Machine-learning estimates, not calculations

4H-SiC (P6₃mc), nearest-neighbor Nb_{Si}–B_{Si} pair; ML-HSE06; E_bind (positive means attraction) for (B_{Si}-Nb_{Si})′ from B_{Si}′ + Nb_{Si}×: 0.26 eV
BN (F-43m), Mg on B's site next to a vacancy of N; surrogate HSE06; E_bind (positive means attraction) for (Mg_{B}-V_{N})′′ from Mg_{B}′ + V_{N}′: 2.33 eV
GaSb, nearest-neighbor V_{Ga}–Zr_{Ga} pair; estimated HSE06; E_bind (positive means attraction) for (Zr_{Ga}-V_{Ga})× from Zr_{Ga}• + V_{Ga}′: 0.46 eV
Cu₂O (Pn3̄m), nearest-neighbor Te_{O}–Na_{Cu} pair; estimated HSE06; E_bind (positive means attraction) for (Na_{Cu}-Te_{O})•• from Na_{Cu}× + Te_{O}••: 0.59 eV